Machine-learning estimates, not calculations

We ran ML-r2SCAN+rVV10 on P4/nmm LiOH(001) on Ama2 Sr2SnS4(010) and found that its work of separation (WoS) is 0.47 J/m².
We ran ML-r2SCAN+rVV10 on Nb2GaC(10-10) (P63/mmc) on a Pd3S(110) (Cmcm) substrate and found that its work of separation (WoS) is 2.61 J/m².
We ran ML-r2SCAN+rVV10 on I4/mcm Ni2B(110) on P-31m Ta2N(11-2-1) and found that its work of separation (WoS) is 4.27 J/m².
When HfSiO4(101) (I41/amd) on a Se(10-10) (P3121) substrate is calculated with ML-r2SCAN+rVV10, the work of separation (WoS) is 0.56 J/m².
We ran ML-r2SCAN+rVV10 on CrB4(001) (Pnnm) on a MgTe(10-10) (P63mc) substrate (remark: this method failed a lab check: work of separation) and found that its work of separation (WoS) is 1.14 J/m².
We ran ML-r2SCAN+rVV10 on TaSb2(20-1) (C2/m) on a TlF(100) (Pbcm) substrate (remark: this method failed a lab check: work of separation) and found that its work of separation (WoS) is 0.39 J/m².
We ran ML-r2SCAN+rVV10 on AgAlO2(10-10) (P63/mmc) on an InP(110) (F-43m) substrate and found that its work of separation (WoS) is 0.78 J/m².
When ZnS(110) (F-43m) on a LuN(100) (Fm-3m) substrate is calculated with ML-r2SCAN+rVV10, the work of separation (WoS) is 0.6 J/m².
When W2B(101) (I4/mcm) on a BaS(100) (Fm-3m) substrate is calculated with ML-r2SCAN+rVV10 (remark: this method failed a lab check: work of separation), the work of separation (WoS) is 1.5 J/m².
We ran ML-r2SCAN+rVV10 on Fm-3m Ir2P(100) on P63/mmc Tc(0001) and found that its work of separation (WoS) is 5.69 J/m².
We ran ML-r2SCAN+rVV10 on PtS2(0001) (P-3m1) on a Mg2Ge(110) (Fm-3m) substrate and found that its work of separation (WoS) is 0.75 J/m².
We ran ML-r2SCAN+rVV10 on P-6m2 WC(11-20) on P4/nmm BiOI(001) (remark: this method failed a lab check: work of separation) and found that its work of separation (WoS) is 0.72 J/m².
When InBi(001) (P4/nmm) on a SrTiO3(100) (Pm-3m) substrate is calculated with ML-r2SCAN+rVV10 (remark: this method failed a lab check: work of separation), the work of separation (WoS) is 0.49 J/m².
When NiSi(001) (Pnma) on a SrZn2P2(10-11) (P-3m1) substrate is calculated with ML-r2SCAN+rVV10 (remark: this method failed a lab check: work of separation), the work of separation (WoS) is 1.45 J/m².
We ran ML-r2SCAN+rVV10 on FeNi3(100) (Pm-3m) on a ScPd3(100) (Pm-3m) substrate and found that its work of separation (WoS) is 3.89 J/m².
We ran ML-r2SCAN+rVV10 on AgMg(110)/Ti-terminated 211 MAX-type Ti2SnC(0001) (remark: this method has passed no lab check, and failed one on pairs that react) and found that its interfacial cleavage energy is 2.95 J/m².